Machine-learning estimates, not calculations

A nearest-neighbor Zr_Al–As_N pair in wurtzite aluminum nitride was studied in surrogate HSE (remark: shallow levels aren't counted), where its (3+/4+) CTL below the CBM equals 5.46 eV.